Surrogate-model predictions

Calculations on a Pt(111) coating on Ti2N(101) with estimated r2SCAN+rVV10 (remark: this method has passed no lab check, and failed one on pairs that react) yield a work of separation (WoS) of 4.6 J/m2.
Calculations on a film of MoSi2(101) on Hf3AlN(010) with estimated r2SCAN+rVV10 yield a work of interfacial separation of 4.8 J/m2.
Calculations on a film of MnPd(001) on t-ZrO2(100) with estimated r2SCAN+rVV10 (remark: this method failed a lab check: work of separation) yield a work of interfacial separation of 1.6 J/m2.
Calculations on a film of Na(110) on BaI2(001) with estimated r2SCAN+rVV10 (remark: this method failed a lab check: work of separation) yield a work of interfacial separation of 0.3 J/m2.
Calculations on Ca(001) on Sc-ended ScB2(11−21) (aluminium diboride structure) with estimated r2SCAN+rVV10 (remark: this method has passed no lab check, and failed one on pairs that react) yield a work of separation (WoS) of 1.3 J/m2.
Calculations on Pnma CoB(001) on F-43m InSb(110) with estimated r2SCAN+rVV10 (remark: this method failed a lab check: work of separation) yield a work of interfacial separation of 2 J/m2.
With estimated r2SCAN+rVV10, we obtain for P42/mnm MoO2(100) on Cmcm NbB(010) a work of interfacial separation of 3.2 J/m2.
With estimated r2SCAN+rVV10, we obtain for a film of Sn(110) on KAuO2(010) (remark: this method failed a lab check: work of separation) a work of interfacial separation of 0.3 J/m2.
Calculations on a film of TiIr3(110) on Ta2N(10-10) with estimated r2SCAN+rVV10 yield a work of interfacial separation of 4.9 J/m2.
Calculations on a film of TmAu(110) on Ti(10-10) with estimated r2SCAN+rVV10 yield a work of interfacial separation of 3 J/m2.
With estimated r2SCAN+rVV10, we obtain for a film of BiAlO3(11-20) on YNiSb(110) a work of interfacial separation of 2.2 J/m2.
With estimated r2SCAN+rVV10, we obtain for a film of Nb5Se4(110) on Mo(100) a work of interfacial separation of 2.6 J/m2.
With estimated r2SCAN+rVV10, we obtain for I4/mmm Y2BiO2(103) on F-43m GaAs(110) (remark: this method failed a lab check: work of separation) a work of interfacial separation of 0.7 J/m2.
With estimated r2SCAN+rVV10, we obtain for Fm-3m RbI(110) on Pn-3m Cu2O(110) a work of interfacial separation of 0.8 J/m2.
With estimated r2SCAN+rVV10, we obtain for Fm-3m NaCl(100) on Pnnm InS(100) a work of interfacial separation of 0.2 J/m2.
Calculations on a film of Cr3C2(101) on Sn(110) with estimated r2SCAN+rVV10 yield a work of interfacial separation of 2.4 J/m2.
Calculations on Pm-3m LiTl(110) on Fddd TiSi2(111) with estimated r2SCAN+rVV10 yield a work of interfacial separation of 1.3 J/m2.
Calculations on a film of SrCaSn(100) on CaCN2(01-12) with estimated r2SCAN+rVV10 yield a work of interfacial separation of 0.7 J/m2.
Calculations on P63mc ZnO(11-20) on P-4m2 AlGaAs2(100) [zincblende (110)] with estimated r2SCAN+rVV10 yield a work of interfacial separation of 1.3 J/m2.
With estimated r2SCAN+rVV10, we obtain for a film of Mo2C(010) on RhF3(01-12) (remark: this method failed a lab check: work of separation) a work of interfacial separation of 3 J/m2.
With estimated r2SCAN+rVV10, we obtain for Im-3m W(110) on P63/mmc Cd(0001) a work of interfacial separation of 2.7 J/m2.
With estimated r2SCAN+rVV10, we obtain for a film of tetragonal MoO2(101) on Ta6S(001) a work of interfacial separation of 3.9 J/m2.
With estimated r2SCAN+rVV10, we obtain for P-6m2 TaN(10-10) on P63/mmc AgAlO2(10-10) (remark: this method failed a lab check: work of separation) a work of interfacial separation of 1.2 J/m2.
Calculations on P63/mmc Os(0001) on Fd-3m ScNi2(111) with estimated r2SCAN+rVV10 yield a work of interfacial separation of 5.3 J/m2.
Calculations on a film of Zr2Si(001) on CrB(010) with estimated r2SCAN+rVV10 yield a work of interfacial separation of 5.5 J/m2.
With estimated r2SCAN+rVV10, we obtain for a film of TbAs(100) on Ti5Si4(001) a work of interfacial separation of 1.9 J/m2.
Calculations on P6/mmm NbAu2(10-10) on P4/mmm FePd(101) with estimated r2SCAN+rVV10 yield a work of interfacial separation of 4.5 J/m2.
With estimated r2SCAN+rVV10, we obtain for Cmcm MgTi2O5(001) on Cmcm CaPtO3(010) a work of interfacial separation of 1.2 J/m2.
Calculations on a film of Sr3SnO(100) on YSe(100) with estimated r2SCAN+rVV10 yield a work of interfacial separation of 0.9 J/m2.
With estimated r2SCAN+rVV10, we obtain for P63/m Nb3S4(10-10) on Pm-3m ScPt3(110) a work of interfacial separation of 2.4 J/m2.
Calculations on a film of NbSi2(0001) on CuS(0001) with estimated r2SCAN+rVV10 yield a work of interfacial separation of 2 J/m2.
Calculations on I4/mmm TiH2(101) on Cmce P(010) with estimated r2SCAN+rVV10 (remark: this method failed a lab check: work of separation) yield a work of interfacial separation of 0.7 J/m2.